HfO2 with an In3Ru metal gate by ML-r2SCAN (remark: a learned potential made the glass) → unrelaxed W_ad 0.48 J/m²
Al2O3 with a crystalline Ta3Ru metal gate, with 4.5 interfacial O atoms per nm² by ML-r2SCAN (remark: a learned potential made the glass) → unrelaxed W_ad 2.37 J/m²
ZrO2 with a crystalline Zn3ZrC4 metal gate by ML-r2SCAN (remark: a learned potential made the glass) → unrelaxed W_ad 2.17 J/m²
HfO2 with a largely disordered Ir3La metal gate, with 7 interfacial O atoms per nm² by ML-r2SCAN (remark: a learned potential made the glass) → unrelaxed W_ad 3.25 J/m²
TaCr on amorphous SiO2 by ML-r2SCAN (remark: a learned potential made the glass) → unrelaxed W_ad 2.21 J/m²
ZrO2 with a crystalline HfAlN2 metal gate by ML-r2SCAN (remark: a learned potential made the glass) → unrelaxed W_ad 3.55 J/m²
HfO2 with a Pd3Y metal gate by ML-r2SCAN (remark: a learned potential made the glass) → unrelaxed W_ad 2.36 J/m²
CoTc on amorphous Al2O3 with 7 O/nm² between them by ML-r2SCAN (remark: a learned potential made the glass) → unrelaxed W_ad 1.81 J/m²